| Formula | Space group | Case | Method | Remark | Result |
|---|---|---|---|---|---|
| BaAs2O6 | No. 162 | - | ML-DFT-HSE06 | without LO-TO splitting | ω_max(Γ) 749 cm⁻¹ |
| Ca2MnTi2O8 | No. 5 | - | ML-r²SCAN+U | - | incompressibility 127 GPa |
| InGd2CuSe4 | Cmcm | - | ML-r²SCAN+rVV10 | without LO-TO splitting | ω_max(Γ) 204 cm⁻¹ |
| amorphous Fe-B-Zr-Co alloy (21 at.% B, 10 at.% Zr and 4 at.% Co, balance Fe) | - | - | ML-DFT-r2SCAN | a learned potential made the glass | E_form -0.03 eV per atom |
| Nb12Cu3Tc | P-3m1 | Nb migration by the vacancy mechanism, path: the easiest | ML-r²SCAN on a learned potential's paths | - | E_m 0.60 eV |
| Y2CoIrAl | Imm2 | - | ML-DFT-r2SCAN | - | ΔE_f -0.64 eV per atom |
| Na4Tc2OCl10 | No. 139 | - | ML-DFT-HSE06 | - | predicted energy band gap 2.87 eV |
| Sr3Si2B6O16 | No. 2 | (B_Si + Si_B) defect complex, charge: 0 | ML-DFT-r2SCAN | - | ΔE for site exchange of a nearby atom pair 0.85 eV |
| AlAs1−xSbx (x = 0.4375)/In0.4375Al0.5625As0.375P0.625 heterojunction on a (001) InAs0.125P0.875 substrate | - | - | ML-HSE06 with spin–orbit coupling | this method failed a lab check | conduction band step from AlAs0.5625Sb0.4375 to In0.4375Al0.5625As0.375P0.625 -0.17 eV |
| Ca2InAg3S3 | No. 136 | - | ML-DFT-r2SCAN | - | predicted energy band gap 0.00 eV |
| Pm-3m SrTl(111) on C2/m MgMoO4(110) | - | - | ML-r²SCAN+rVV10 with HSE06 band edges | this method failed a lab check | electron injection barrier 0.51 eV |
| Ta3Mo3S2 | Amm2 | - | ML-r²SCAN+rVV10 | - | predicted energy band gap 0.00 eV |
| Sr2BaSeS2 | Cmc21 | Sc on Sr's site | an ML model of the study of a defect (r²SCAN+rVV10, against HSE06's band edges, with one trapped carrier's self-interaction removed) | further charges may be stable | defect formation energy (DFE) with E_F at the center of the band gap, under defect-favoring growth conditions -0.21 eV |
| Rb2HgSn | No. 122 | - | ML-DFT-r2SCAN | - | ΔE_f -0.26 eV per atom |
| Ba3Y2Zr2Si16N28 | No. 156 | - | ML-DFT-HSE06 | - | predicted energy band gap 3.48 eV |
| niobium trisulfide | No. 14 | point defect F_S, Δμ at the growth limit of lowest defect ΔH_f | ML-r²SCAN+rVV10 with HSE06 band edges | further charges may be stable | formation energy (E_F = E_g/2) 1.02 eV |
| a-S-Sb-Ge (36 at.% Sb and 20 at.% Ge, balance S) | - | - | ML-r²SCAN+rVV10 | a learned potential made the glass | mass density (ρ) 4.35 g cm⁻³ |
| Cr2PoOI2 | P21 | - | ML-r²SCAN+rVV10 | - | shear modulus 13.4 GPa |
| AlAs/In0.25Al0.375Ga0.375Sb heterojunction on a (001) In0.125Al0.875Sb substrate | - | - | ML-HSE06 with spin–orbit coupling | this method failed a lab check | conduction band step from AlAs to In0.25Al0.375Ga0.375Sb 0.52 eV |
| Sc4Zn3In | No. 166 | - | ML-DFT-r2SCAN | - | plasma energy 3.56 eV |
| amorphous aluminum silicon hafnium oxide (Al0.66Si0.19Hf0.15O1.67) | - | - | ML-r²SCAN with HSE06's shift | a learned potential made the glass; this method failed a lab check | predicted E_Tauc 6.07 eV |
| TlAgTi2V2O10 | No. 33 | - | ML-r²SCAN+U | - | electron effective mass 4.8 m_e |
| film of Au3Mg on amorphous SiO2 | - | - | ML-DFT-r2SCAN | a learned potential made the glass | work of adhesion W_ad for rigid separation 0.77 J m⁻² |
| Lu6ZrSb6O20 | No. 197 | point defect F_O | ML-r²SCAN with HSE06 band edges | further charges may be stable | donor level (0/+1) above E_v 3.00 eV |